Neural-network predictions for real and hypothetical materials (not simulated directly):

When F on S's site in CuSCN (P63mc) is calculated with ML-hybrid DFT (HSE06) (remark: further charges may be stable), the trap level Et − Ev (0/1-) is 1.15 eV. When a N-on-O substitution (NO) in KBiTi₂O₆ (P4mm, No. 99) is calculated with ML-r2SCAN with HSE06 band edges (remark: further charges may be stable), the trap level Et − Ev (0/1-) is 1.22 eV. We ran ML-hybrid DFT (HSE06) on Cu on Be's site in CuBe2GaS4 (I-4) (remark: further charges may be stable) and found that its trap level Et − Ev (0/1-) is 0.78 eV. We ran ML-r2SCAN with HSE06 band edges on Fe on Sn's site in MgSn2O3 (Pnma) (remark: further charges may be stable) and found that its trap level Et − Ev (0/1-) is 1.38 eV. We ran ML-DD-RSH-CAM on a Mn-on-Rh substitution (MnRh) in Li₂Rh₂US₆ (C2/m, No. 12) (remark: further charges may be stable) and found that its trap level Et − Ev (0/1-) is 0.94 eV. We ran ML-hybrid DFT (HSE06) on interstitial H in SrY2S4 (Cmcm) (remark: further charges may be stable) and found that its trap level Et − Ev (0/1-) is 2.30 eV. When a Cs-on-Sc substitution (CsSc) in BiSc₃Ti₅O₁₆ (C2/m, No. 12) is calculated with ML-DD-RSH-CAM (remark: further charges may be stable), the trap level Et − Ev (0/1-) is 1.46 eV. We ran ML-r2SCAN with HSE06 band edges on a Zn vacancy defect (Va_Zn) in trizinc divanadate (R3̄m, No. 166) (remark: further charges may be stable) and found that its trap level Et − Ev (0/1-) is 0.86 eV. We ran ML-r2SCAN with HSE06 band edges on Ti on Al's site in Mg3Al2Si3O12 (Ia-3d) (remark: further charges may be stable) and found that its trap level Et − Ev (0/1-) is 6.42 eV. When a Cd antisite on the Ag site (CdAg) in Ag₄CdP₁₂ (P2₁/c, No. 14) is calculated with ML-r2SCAN with HSE06 band edges (remark: further charges may be stable), the trap level Et − Ev (0/1-) is 1.30 eV. We ran ML-r2SCAN with HSE06 band edges on a Li-on-Ca substitution (LiCa) in calcium orthosilicate (Pbam, No. 55) (remark: further charges may be stable) and found that its trap level Et − Ev (0/1-) is 1.15 eV. When an Ag vacancy defect (VAg) in AgHfS(AsS₄) (C2/c, No. 15) is calculated with ML-r2SCAN with HSE06 band edges (remark: further charges may be stable), the trap level Et − Ev (0/1-) is 0.34 eV.